Neural-network predictions (not simulated directly):

Calculations on a Pd2Ge(10-10) [P-62m]/Ca3BN3(110) [P4/mmm] junction with ML-r²SCAN+rVV10 yield a shortest distance across the interface of 1.92 Å. Calculations on tetragonal PbPo2 (I4/mcm) with ML-r²SCAN+rVV10 yield a best-axis ρλ of 103 ×10⁻¹⁶ Ω m².